Estimated by a model fitted to DFT

I4/mmm Ba2HfS4(001) on Pnma Ca2SiO4(100); ML-predicted r²SCAN+rVV10; ideal work of separation: 0.91 J m-2
P63/mmc PdTe(0001) on P63/mmc Hf(0001); ML-predicted r²SCAN+rVV10; ideal work of separation: 3.29 J m-2